Surrogate-model predictions

Fddd TiGe2(001) on R32 Ni3Se2(10-11) by estimated r2SCAN+rVV10 => separation work 1.81 J m-2
Zr(0001) on a V-terminated V3Si(111) substrate by estimated r2SCAN+rVV10 (remark: this method has passed no lab check, and failed one on pairs that react) => ideal work of separation (W_sep) 4.1 J m-2
Pmmn CuTe(001) on Pca21 HfO2(100) by estimated r2SCAN+rVV10 (remark: this method failed a lab check: work of separation) => separation work 0.31 J m-2
P63/mmc Ta2AlC(0001) on P4/nmm NdOBr(001) by estimated r2SCAN+rVV10 (remark: this method failed a lab check: work of separation) => separation work 0.59 J m-2
Pm-3m FeCo(110) with a C2/m TaAs2(20-1) overlayer by estimated r2SCAN+rVV10 => separation work 3.15 J m-2
Fm-3m Cu(100) with a Pm-3m CoGa(110) overlayer by estimated r2SCAN+rVV10 => separation work 3.21 J m-2
Pnma BaCeO3(001) with an Im-3m Mo(110) overlayer by estimated r2SCAN+rVV10 (remark: this method failed a lab check: work of separation) => separation work 2.03 J m-2
I4/mmm Mn2Au(103) with an I4/mcm Zr2Si(001) overlayer by estimated r2SCAN+rVV10 => separation work 3 J m-2
Fm-3m Au(110) on Pbcn Mo2C(010) by estimated r2SCAN+rVV10 => separation work 3.19 J m-2
P4/nmm SnO(001) on I41/a CaWO4(001) by estimated r2SCAN+rVV10 => separation work 0.45 J m-2
Fm-3m Ba2MgWO6(100) with a Fd-3m ZnFe2O4(100) overlayer by estimated r2SCAN+rVV10 => separation work 1.87 J m-2
P-62m Pd2Ge(11-21) on Im-3m W(110) by estimated r2SCAN+rVV10 => separation work 3.95 J m-2
P63/mmc ScTe(10-10) with a Pnma Ru2Si(100) overlayer by estimated r2SCAN+rVV10 => separation work 2.18 J m-2
P4/nmm AcOCl(001) with a Fm-3m ScAs(100) overlayer by estimated r2SCAN+rVV10 (remark: this method failed a lab check: work of separation) => separation work 0.29 J m-2
Fm-3m NdSb(100) with an I4/m Nb5Se4(100) overlayer by estimated r2SCAN+rVV10 => separation work 0.48 J m-2
Cmcm Pd3Te2(021) on R-3m Ba3Nb2O8(0001) by estimated r2SCAN+rVV10 (remark: this method failed a lab check: work of separation) => separation work 0.52 J m-2